Estimates, from a fitted model

Columns: ML-estimated band gap [electronvolts]; ML-estimated modulus of compression [GPa]; ML-estimated thermal conductivity k [W/m·K]; ML-estimated enthalpy of formation from the elements [eV/atom]; ML-estimated highest phonon frequency [cm⁻¹]
Ag1.1Ba6Sn5.9S16, 1.81 40 0.61 -1.33 340
Cu3Cd2Ho3Se10, 1.23 60 1.26 -1.12 220
CaN4Sb2, 2.13 73 6.3 -0.06 890
Fe2Ba2Se5, 0.37 39 1.01 -1.25 260
Rb0.5Cs0.5F, 9.82 27 0.89 -2.88 170
ZrS1.38O0.62 (P-3m1), 2.50 80 4.99 -2.41 540
Tb4TiTe4O4, 0.15 54 1.60 -2.64 540
ZnCs2Se8, 1.90 14 0.468 -0.61 280
K4SbAs3Se7, 1.59 16 0.65 -0.70 290
Cd12Ti17Fe8O58, 2.31 180 2.94 -2.49 750
B0.04Co0.96Br2, 3.74 16 2.11 -0.71 330
Na1.2In0.96Sn0.8O4, 3.43 120 4.52 -1.93 670
BiMnO2I, 2.20 48 1.23 -1.34 520
PbBi6Ba3S13, 1.02 37 0.60 -0.88 290
MgH2Br2O, 6.28 21 1.45 -1.49 2200
Ge0.99Sn0.01Te (Pnma), 0.63 35 1.60 -0.22 140
Mg0.12Fe0.88O, 1.77 160 4.09 -1.66 570
Cu1.7Ag0.3ZnSnSe4, 1.00 59 2.14 -0.48 240
CaBi0.8Ga1.2Ti3O10, 3.14 150 1.46 -2.86 830
AgAlSi0.6As0.4S4, 2.76 38 0.65 -0.76 580
Cs2AgBiI0.3Br5.7, 2.19 23 0.316 -1.24 180
Li3CsB4Se8, 2.94 22 2.12 -0.71 810
Ce8As2S15, 2.11 63 1.09 -2.02 340
GaC0.0003N0.9997, 3.37 210 176 -0.75 690
BiNaCs2Br3Cl3, 2.87 18 0.310 -1.64 240
K0.8Cs0.2TbTe2 (R-3m), 2.17 29 1.40 -1.58 160
Mg0.04Cd0.96S, 2.54 61 7.8 -0.81 310
BiSBr0.87Cl0.13, 1.89 27 0.72 -0.59 300
Sr2CoBrO3, 2.00 77 2.46 -2.44 590
Cr3MnCe3S11, 0.91 80 1.50 -1.59 380
KSmSe2, 2.95 38 2.55 -1.99 180
Cs2Zn2Br3Cl3, 5.51 12 0.470 -1.73 300